1. Hf5Ta9Fe2Si2C12 [P-43m, cubic]: ML-r2SCAN unscreened plasma energy of free electrons 2.5 eV
2. MgGe2 [Cmcm]: ML-r2SCAN unscreened plasma energy of free electrons 5.7 eV
3. Ca2Y4Au3O3 [P4/mmm]: ML-r2SCAN unscreened plasma energy of free electrons 3.7 eV
4. Y4PtTe3 [Cmmm, orthorhombic]: ML-r2SCAN unscreened plasma energy of free electrons 2.4 eV
5. CuPdAgGe [F-43m]: ML-r2SCAN unscreened plasma energy of free electrons 7.5 eV
6. MgMn3SbRuPt2 [P2221, orthorhombic]: ML-r2SCAN unscreened plasma energy of free electrons 2.5 eV
7. HfVLa [P4/nmm, tetragonal]: ML-r2SCAN unscreened plasma energy of free electrons 3.2 eV
8. AcCuGaGe2 [I-4m2, tetragonal]: ML-r2SCAN unscreened plasma energy of free electrons 4.7 eV
9. Zn4Al [I4/m, tetragonal]: ML-r2SCAN unscreened plasma energy of free electrons 10.2 eV
10. La4PtTe2S [P2/m, monoclinic]: ML-r2SCAN+rVV10 unscreened plasma energy of free electrons 2.2 eV
11. Sc2Pt3Al4 [Cmce, orthorhombic]: ML-r2SCAN unscreened plasma energy of free electrons 3.3 eV
12. LaY2Mn6 [C2/m, monoclinic]: ML-r2SCAN unscreened plasma energy of free electrons 1.7 eV
13. Pt2HfZn8 [C2/m]: ML-r2SCAN unscreened plasma energy of free electrons 4.6 eV
14. Hf2Ge3Bi2Te6As4 [P4/nmm, tetragonal]: ML-r2SCAN unscreened plasma energy of free electrons 3.5 eV
15. CoGeO2 [R-3m, rhombohedral]: ML-r2SCAN+U unscreened plasma energy of free electrons 5.4 eV
16. Y4ZrIn5 [P4/mmm, tetragonal]: ML-r2SCAN unscreened plasma energy of free electrons 3.6 eV
17. Hf2TcIr [Fm-3m, cubic]: ML-r2SCAN unscreened plasma energy of free electrons 3.2 eV
18. MgZr2F3 [P4/mmm, tetragonal]: ML-r2SCAN unscreened plasma energy of free electrons 3.2 eV
19. Sc6Ru2Au [Immm]: ML-r2SCAN unscreened plasma energy of free electrons 1.7 eV
20. CaYMgAg [P4mm]: ML-r2SCAN unscreened plasma energy of free electrons 3.9 eV
21. BaNbCr4 [F-43m, cubic]: ML-r2SCAN unscreened plasma energy of free electrons 2.1 eV
22. BaNiAuP [P4/nmm]: ML-r2SCAN unscreened plasma energy of free electrons 4.3 eV
23. Sr2Ba [I4/mmm, tetragonal]: ML-r2SCAN unscreened plasma energy of free electrons 2.3 eV
24. Sr2PdCuHf4 [Amm2, orthorhombic]: ML-r2SCAN unscreened plasma energy of free electrons 2.6 eV